Compound, Symmetry, Method, Remark, Result
β-Al0.25In0.25Ga1.5O3/β-Al0.75Ga1.25O3 on β-Al0.75In0.5Ga0.75O3(001), -, an ML model of a dielectric-dependent hybrid+SOC, this method failed a lab check, hole barrier from the first layer into the second 0.04 eV
PtGa(100) [P213] with a hexagonal Cd(0001) overlayer, -, ML-r2SCAN+rVV10, this method failed a lab check, work of separation 1.65 J/m²
copper(II) hypophosphite, P21/c, ML-r2SCAN+rVV10, -, electron effective mass 18.4 electron masses
amorphous Ge55As22Te18Si5, -, ML-HSE06, a learned potential made the glass, predicted gap without tail states 1.41 eV
Y2Al2CoIr3Pt4, I4mm, ML-r2SCAN, -, plasma frequency 3.30 eV
KSnAsO4, P21/m, ML-HSE06, -, predicted band gap 4.11 eV
amorphous Si44Y27Mg17Ti12 oxide, -, ML-HSE06, a learned potential made the glass, predicted gap with tail states 4.70 eV
YTiF7, P21/c, "ML-r2SCAN+rVV10, without spin-orbit coupling, over all directions", -, electron effective mass 17.0 electron masses
rhombohedral AgInO2(11-20) with a GaSe(0001) [P63/mmc] overlayer, -, ML-r2SCAN+rVV10, this method failed a lab check, work of separation 0.43 J/m²
monoclinic HfSe3(101) deposited on cubic Gd2O3(110), -, ML-r2SCAN+rVV10 with HSE06 band edges, 4f levels left out, valence offset (film less substrate) 2.19 eV
Hf3Ag gate on Al2O3, -, ML-r2SCAN, a learned potential made the glass, unrelaxed work of separation 2.75 J/m²
CaY3Al4O12, Pm, ML-r2SCAN+U, -, bulk modulus 202 GPa
amorphous Ge49Te29S22, -, ML-r2SCAN, a learned potential made the glass, static dielectric constant 26.1
I4/mmm Ca2ZnN2(001) on Cmcm ZrSi2(010), -, ML-r2SCAN+rVV10, this method failed a lab check, work of separation 2.01 J/m²
PbYCuS3, Pnma, ML-r2SCAN, -, electronic permittivity 8.5
AgInHfS4, Imma, ML-r2SCAN, without LO-TO splitting, highest zone-center phonon 360 cm⁻¹